Rough figures, taken from calculations and perturbed at random

## alpha-Al2O3 (R-3c), La on Al's site next to Si on Al's site
approximate HSE06 hybrid DFT results
transition level (+/−) above Ev: 7.03 eV

## GaN, F interstitial defect next to substitutional Mg on the Ga site
approximate HSE06 hybrid DFT results
remark: Mg_Ga–F_i can rearrange into a lower defect
double acceptor level (−/2−) above Ev: 1.28 eV

## monoclinic HfO2 (P2_1/c), substitutional Nb on the Hf site next to substitutional C on the O site
approximate HSE06 hybrid DFT results
triple donor level (3+/2+) above Ev: 2.86 eV

## AlN, substitutional S on the N site next to substitutional Li on the Al site
approximate HSE06 hybrid DFT results
acceptor level (0/−) above Ev: 1.43 eV

## baddeleyite (ZrO2), F interstitial defect next to substitutional Nb on the Zr site
approximate HSE06 hybrid DFT results
remark: Nb_Zr–F_i can rearrange into a lower defect
acceptor level (0/−) above Ev: 3.55 eV

## β-Ga2O3 (C2/m), Hf on Ga's site next to Ti on Ga's site
approximate HSE06 hybrid DFT results
double donor level (2+/+) above Ev: 2.77 eV

## zinc-blende GaAs (F-43m), As on Ga's site next to B on Ga's site
approximate HSE06 hybrid DFT results
donor level (+/0) above Ev: 0.64 eV

## 2H-MoS2 (P63/mmc), F on S's site next to a vacancy of S
approximate HSE06 hybrid DFT results
remark: F_S–v_S(+1) has its parts in two layers
donor level (+/0) above Ev: 0.1 eV

## β-Si3N4, substitutional C on the Si site next to substitutional C on the Si site
approximate HSE06 hybrid DFT results
remark: C_Si–C_Si(-4) may not be converged
transition level (2−/4−) above Ev: 3.74 eV

## ZnSe, H interstitial defect next to a vacancy on the Se sublattice
approximate HSE06 hybrid DFT results
transition level (+/−) above Ev: 2.07 eV

## α-quartz SiO2 (P3_221), vacancy on the O sublattice next to substitutional B on the Si site
approximate HSE06 hybrid DFT results
donor level (+/0) above Ev: 4.78 eV

## A-type La2O3, substitutional Zr on the La site next to substitutional Ge on the La site
approximate HSE06 hybrid DFT results
remark: Ge_La–Zr_La(0) has rearranged away from the named sites; the host may rearrange around Ge_La–Zr_La(0)
transition level (0/2−) above Ev: 5.15 eV